Predictions of a model fitted to DFT for real and hypothetical materials:

Calculations on an amorphous SiO<sub>2</sub>/HfO<sub>2</sub> gate stack with 50% Ba–50% Ge oxide dipole layer with ML-r²SCAN (remark: a learned potential made the glass; this method failed a lab check; the HfO2 is largely crystalline) yield a threshold voltage shift of -0.804 V.
Calculations on amorphous SiO2/HfO2 with an oxide layer of 75% Ba and 25% Ti with ML-r²SCAN (remark: a learned potential made the glass; this method failed a lab check; the HfO2 is largely crystalline) yield a threshold voltage shift of -1.120 V.
Calculations on an amorphous SiO<sub>2</sub>/HfO<sub>2</sub> gate stack with 50% Ge–50% Sr oxide dipole layer with ML-r²SCAN (remark: a learned potential made the glass; this method failed a lab check; the HfO2 is largely crystalline) yield a threshold voltage shift of -0.633 V.
With ML-r²SCAN, we obtain for amorphous SiO2/HfO2 with an oxide layer of 75% Ce and 25% Be (remark: a learned potential made the glass; this method failed a lab check; the HfO2 is largely crystalline) a threshold voltage shift of -0.424 V.
With ML-r²SCAN, we obtain for a-SiO<sub>2</sub>/a-HfO<sub>2</sub> (Pb oxide layer) (remark: a learned potential made the glass; this method failed a lab check; the HfO2 is largely crystalline) a threshold voltage shift of -0.914 V.
Calculations on an amorphous SiO<sub>2</sub>/HfO<sub>2</sub> gate stack with 75% Pa–25% Al oxide dipole layer with ML-r²SCAN (remark: a learned potential made the glass; this method failed a lab check; the HfO2 is largely crystalline) yield a threshold voltage shift of -0.107 V.
With ML-r²SCAN, we obtain for an amorphous SiO<sub>2</sub>/HfO<sub>2</sub> gate stack with 75% Pr–25% Ce oxide dipole layer (remark: a learned potential made the glass; this method failed a lab check; the HfO2 is largely crystalline) a threshold voltage shift of -0.557 V.
Calculations on an amorphous SiO<sub>2</sub>/HfO<sub>2</sub> gate stack with 50% Li–50% Nd oxide dipole layer with ML-r²SCAN (remark: a learned potential made the glass; this method failed a lab check; the HfO2 is largely crystalline) yield a threshold voltage shift of -0.734 V.